Estimated by a model fitted to DFT

1. HfO2 (Pca21), Si on O's site next to a vacancy of Hf: estimated hybrid DFT (HSE06) binding energy of the complex for Fermi level at the host's own trapped hole's level (positive if bound) 4.56 eV